- rhombohedral AlInO6Zn3 (R3m, No. 160), (11-20) face: ML-RPBE adsorption energy of CH3 by RPBE 0.77 eV
- orthorhombic Au3BaSn3 (Pmmn, No. 59): ML-r2SCAN+rVV10 shear modulus 21.9 GPa
- LaPt5/InAlAs2(001): ML-DFT-r2SCAN interface energy 0.31 J/m²
- Co85Mo6P9 metallic glass (at.%): ML-DFT-r2SCAN (remark: a learned potential made the glass; the modulus is about 15% above a fully relaxed glass's) Young's modulus 162 GPa